Estimated by a model fitted to DFT

estimated r2SCAN+rVV10 predicts that the In6S7 (100)/RbO (011) interface has a work of separation of 0.44 J m⁻².
estimated r2SCAN+rVV10 gives the Y2C (0001)/TaSb2 (10-1) interface a work of separation of 2.34 J m⁻².
estimated r2SCAN+rVV10 gives the hexagonal MoTe2 (0001)/KLaS2 (10-14) interface a work of separation of 0.34 J m⁻².
estimated r2SCAN+rVV10 predicts that the TaO2 (100)/Nb5Si3 (110) interface has a work of separation of 2.33 J m⁻².
estimated r2SCAN+rVV10 predicts that the ThRh3 (100)/ZrRu (100) interface has a work of separation of 5.57 J m⁻².
estimated r2SCAN+rVV10 gives the MgI2 (01-11)/KMgF3 (100) interface a work of separation of 0.37 J m⁻².
estimated r2SCAN+rVV10 predicts that the ZrSe3 (001)/triclinic HfZrO4 (001) [baddeleyite (001)] interface has a work of separation of 0.39 J m⁻².
estimated r2SCAN+rVV10 gives the FeB (210)/Cu3TaSe4 (100) interface (remark: this method failed a lab check: work of separation) a work of separation of 1.02 J m⁻².
estimated r2SCAN+rVV10 gives the FeRh (110)/BaSe3 (100) interface (remark: this method failed a lab check: work of separation) a work of separation of 2.46 J m⁻².
estimated r2SCAN+rVV10 predicts that the PtF4 (110)/Ag2BaGeS4 (100) interface has a work of separation of 1.11 J m⁻².
estimated r2SCAN+rVV10 predicts that the hexagonal NbN (10-11)/hexagonal Co (0001) interface has a work of separation of 4.14 J m⁻².
estimated r2SCAN+rVV10 predicts that Pm-3m RuAl(100) on I4/mmm La2O2Te(101) (remark: this method failed a lab check: work of separation) has a work of separation of 1.67 J m⁻².
estimated r2SCAN+rVV10 gives Ir (001) in contact with BaO (110) (rock salt type) (remark: this method failed a lab check: a work of adhesion's change between two substrates) a work of separation of 1.62 J m⁻².
estimated r2SCAN+rVV10 predicts that the Nb3Pt (100)/ZnAl2Te4 (100) interface (remark: this method failed a lab check: work of separation) has a work of separation of 2.08 J m⁻².
estimated r2SCAN+rVV10 predicts that the VH2 (110)/PdAs2 (110) interface has a work of separation of 2.04 J m⁻².
estimated r2SCAN+rVV10 gives Im-3m Fe(110) on I4/mmm Pt2Si(101) a work of separation of 3.54 J m⁻².